Output of a DFT surrogate for known or invented materials

amorphous Al0.53Si0.47O1.157N0.386 by ML-DFT-r2SCAN (remark: a learned potential made the glass) -> zero-frequency dielectric constant 7.38
amorphous (TiO2)0.55(HfO2)0.22(MgO)0.23 by ML-DFT-r2SCAN (remark: a learned potential made the glass) -> zero-frequency dielectric constant 22.6
amorphous Zr54Cu46 oxide by ML-DFT-r2SCAN (remark: a learned potential made the glass) -> zero-frequency dielectric constant 20.7
amorphous (ZnO)0.77(WO3)0.14(SiO2)0.09 by ML-DFT-r2SCAN (remark: a learned potential made the glass) -> zero-frequency dielectric constant 12.6
amorphous (SiO2)0.524(CaO)0.335(Li2O)0.047(TiO2)0.094 by ML-DFT-r2SCAN (remark: a learned potential made the glass) -> zero-frequency dielectric constant 8.5
amorphous Ag3As44S53 (at.%) by ML-DFT-r2SCAN (remark: a learned potential made the glass) -> zero-frequency dielectric constant 11.1
amorphous Al40Ca37Si23 oxynitride with 17% N by ML-DFT-r2SCAN (remark: a learned potential made the glass) -> zero-frequency dielectric constant 9.9
amorphous (ZrO2)0.58(HfO2)0.31(SiO2)0.11 by ML-DFT-r2SCAN (remark: a learned potential made the glass) -> zero-frequency dielectric constant 19.7
amorphous Hf0.74Sr0.26O1.02N0.48 by ML-DFT-r2SCAN (remark: a learned potential made the glass) -> zero-frequency dielectric constant 18.7
amorphous Ti52Hf26Si22 oxynitride with 44% N by ML-DFT-r2SCAN (remark: a learned potential made the glass) -> zero-frequency dielectric constant 23.3
amorphous Si61Al35Ti4 oxide by ML-DFT-r2SCAN (remark: a learned potential made the glass) -> zero-frequency dielectric constant 5.18
amorphous Zr87Pd13 oxide by ML-DFT-r2SCAN (remark: a learned potential made the glass) -> zero-frequency dielectric constant 23.3
amorphous In55S22Se23 by ML-DFT-r2SCAN (remark: a learned potential made the glass) -> zero-frequency dielectric constant 24.1
amorphous In₂O₃-Ta₂O₅-TiO₂ (molar ratio 86.5:5.8:7.7) by ML-DFT-r2SCAN (remark: a learned potential made the glass) -> zero-frequency dielectric constant 17.4
amorphous Si49Ti42Nb9 oxide by ML-DFT-r2SCAN (remark: a learned potential made the glass) -> zero-frequency dielectric constant 9.6
amorphous (ZnO)0.725(In2O3)0.117(WO3)0.105(Ga2O3)0.053 by ML-DFT-r2SCAN (remark: a learned potential made the glass) -> zero-frequency dielectric constant 14.8